# ML estimates for materials that may not exist (not calculations)

With ML-r²SCAN, we obtain for a Mg₃Nb₂O₈(010) slab (C2/c) (from the bulk band edges) an ionisation energy of 7.1 eV.